Estimates from a network trained on simulations for possibly hypothetical materials (not simulated directly).

Nb3SeBr7 (space group P3m1), at 300 K | ML-r2SCAN+rVV10 | monoisotopic lattice thermal conductivity 4 W/m·K
trigonal NaMgGaF6 (space group No. 163), at 300 K | ML-r2SCAN | monoisotopic lattice thermal conductivity 4 W/m·K
CaMnGeO4 (space group Imma), at 300 K | ML-r2SCAN+U | monoisotopic lattice thermal conductivity 5 W/m·K
CuCr2SnO6 (space group R3), at 300 K | ML-r2SCAN+U | monoisotopic lattice thermal conductivity 10 W/m·K
monoclinic Ru2TeS3 (space group No. 4), temperature: 300 | ML-r2SCAN+rVV10 | Tr(κL)/3 of the isotopically pure material at 300 K (BTE, r2SCAN functional) 19 W/m·K
cubic Ga4SbAs3 (space group No. 215), temperature: 300 | ML-r2SCAN+rVV10 | Tr(κL)/3 of the isotopically pure material at 300 K (BTE, r2SCAN functional) 31 W/m·K
CaTb2Te4 (space group I-42d) | ML-r2SCAN+rVV10 | Tr(κL)/3 of the isotopically pure material at 300 K (BTE, r2SCAN functional) 0.8 W/m·K
hexagonal CaTe (space group No. 194) | ML-r2SCAN+rVV10 | Tr(κL)/3 of the isotopically pure material at 300 K (BTE, r2SCAN functional) 6 W/m·K